Output of a DFT surrogate for known or invented materials (not simulated directly):

1. Ca3V on amorphous SiO2: ML-DFT-r2SCAN (remark: a learned potential made the glass; this method failed a lab check) effective work function of the metal on the dielectric 3.01 eV
2. crystalline Ga3Pt in contact with a-ZrO2, interfacial oxygen 4.5 nm⁻²: ML-DFT-r2SCAN (remark: a learned potential made the glass; this method failed a lab check) effective work function of the metal on the dielectric 4.37 eV
3. Rh3Cu in contact with a-Al2O3: ML-DFT-r2SCAN (remark: a learned potential made the glass; this method failed a lab check) effective work function of the metal on the dielectric 4.70 eV
4. CrMn in contact with a-HfO2: ML-DFT-r2SCAN (remark: a learned potential made the glass; this method failed a lab check) effective work function of the metal on the dielectric 3.99 eV